Predictions of a model fitted to DFT for materials that may not exist (not first-principles results):

ML-r2SCAN gives Ta3V2Ga2 [R-3m] an intraband plasma frequency of 2.66 eV.
ML-r2SCAN gives AcPuO5 [Immm] an effective hole mass of 2.18 m0.
ML-r2SCAN+rVV10 predicts that the α-cristobalite-type SiO2(001)/CuZn(110) interface (remark: this method failed a lab check) has a work of separation (WoS) of 1.56 J/m2.
ML-RPBE predicts that the (100) surface of Sc3WRe5 [Imma] has an E_ad of O using RPBE of -2.46 eV.
ML-r2SCAN gives BaSr3Zn4Ge19 [R3m] (temperature: 300) a κ_L (avg., isotopically pure, 300 K, r2SCAN-BTE) of 1.26 W m⁻¹ K⁻¹.
ML-r2SCAN+rVV10 with HSE06 band edges gives Fm-3m TbAs(100) on Pnma YF3(101) (remark: this method failed a lab check; 4f levels left out) a φ_Bn of 3.04 eV.
ML-r2SCAN gives a WN contact on c-BN(110) an interface energy per unit area of 1.77 J/m2.
ML-r2SCAN+rVV10 gives a neutral Rh vacancy defect in Mg2RhAgSb2 [P-4m2] (Rh-rich) a defect formation energy of 1.32 eV.
ML-HSE06 + spin-orbit coupling gives In0.1875Ga0.8125As0.9375P0.0625/In0.125Al0.75Ga0.125As0.625P0.375 on InP(110) (remark: this method failed a lab check) a conduction band discontinuity ΔE_c (positive if higher in In0.125Al0.75Ga0.125As0.625P0.375) of 0.65 eV.
ML-r2SCAN predicts that Cs5RbTi2O7 [P-1] has an incompressibility of 28.8 GPa.
ML-r2SCAN+rVV10 with HSE06 band edges gives the La2Hf2O7(110) [Fd-3m]/BaMgF4(010) [Cmc21] heterojunction a valence band discontinuity ΔE_v (positive if higher in La2Hf2O7) of 3.28 eV.
ML-r2SCAN+rVV10 gives the (111) surface of TlPuBr4 [C2/m] (from the bulk band edges) an ionization energy of 5.54 eV.
ML-HSE06 predicts that Ba2AsO3N [Pnma] has an optical permittivity ε_opt of 3.60.
ML-r2SCAN gives Sr2Al2Zn2Au3 [I4/mmm] an enthalpy of formation of -0.55 eV atom⁻¹.
ML-PBEsol predicts that Nb4VSe4 [C2/m] has an incompressibility of 110 GPa.
ML-r2SCAN+rVV10 gives GaMoO3 [P-1] a conduction-band effective mass of 0.68 m0.